Estimates for ideal, clean interfaces

1. orthorhombic Cu$_{3}$Ge (001) deposited on C40 TaGe$_{2}$ (10$\bar{1}$0): ML-predicted r2SCAN+rVV10 work of separation 2.41 J/m²
2. Pm-3m HoTl(100) on F-43m GaAs(100): ML-predicted r2SCAN+rVV10 (remark: this method failed a lab check: work of separation) work of separation 2.97 J/m²
3. hexagonal C (0001) deposited on antifluorite Rh$_{2}$P (111): ML-predicted r2SCAN+rVV10 work of separation 0.61 J/m²
4. Pm-3m TiIr3(110) on P21/c MoO2(010): ML-predicted r2SCAN+rVV10 work of separation 2.32 J/m²
5. Pm-3m Ti3InN(100) on Pm-3m KMgH3(110): ML-predicted r2SCAN+rVV10 (remark: this method failed a lab check: work of separation) work of separation 1.12 J/m²
6. orthorhombic YCuS$_{2}$ (100) deposited on tetragonal LaCuOS (001): ML-predicted r2SCAN+rVV10 work of separation 0.96 J/m²
7. MoSi2-type OsAl$_{2}$ (001) deposited on orthorhombic GaO$_{2}$H (100): ML-predicted r2SCAN+rVV10 work of separation 1.8 J/m²
8. rhombohedral InBO$_{3}$ (10$\bar{1}$4) deposited on HfO$_{2}$ (001) (Pbca): ML-predicted r2SCAN+rVV10 work of separation 1.33 J/m²
9. cubic KNiF$_{3}$ (100) deposited on tetragonal BaTiO$_{3}$ (100): ML-predicted r2SCAN+rVV10 work of separation 2.04 J/m²
10. cubic SrMg (110) deposited on orthorhombic Zn$_{2}$SnO$_{4}$ (010) [spinel (110)]: ML-predicted r2SCAN+rVV10 (remark: this method failed a lab check: work of separation) work of separation 3.7 J/m²
11. tetragonal FePd (101) deposited on cubic LaS (100): ML-predicted r2SCAN+rVV10 work of separation 1.92 J/m²
12. monoclinic MoO$_{2}$ (100) deposited on cubic ScPt$_{3}$ (111): ML-predicted r2SCAN+rVV10 work of separation 2.46 J/m²